Approximate values from a learned model for materials that may not exist (not calculations):

crystal, symmetry, case, functional, ionisation energy [eV]
LiSiC2 (1 0 3) surface, #118, -, ML-r2SCAN, 3.87
Cs2SiSb2, Ibam, (010) surface, ML-r2SCAN, 2.44
FAuTe, C2/m, (11-1) surface, ML-r2SCAN, 5.64
TlGeTaS5, P-1, (010) surface, ML-r2SCAN, 5.98
GeBiTe2I (10-14) surface, #167, -, ML-r2SCAN, 5.29
Os3Al2Ge2Ga, P-4n2, (001) surface, ML-r2SCAN, 4.54
Rb2MgSiS4 (0 1 0) surface, #70, -, ML-r²SCAN+rVV10, 5.07
Zn2Si5O12 (1 0 -2) surface, #1, -, ML-r2SCAN, 7.29
Ba7PO2(O2)7 (1 1 1) surface, #8, -, ML-r2SCAN, 4.01
MgGaIrS4 (0 1 3) surface, #74, -, ML-r2SCAN, 5.12
FeTaO5, Cc, (010) surface, ML-r2SCAN, 7.03
LaMgGaTe4 (0 1 1) surface, #23, -, ML-r²SCAN+rVV10, 5.46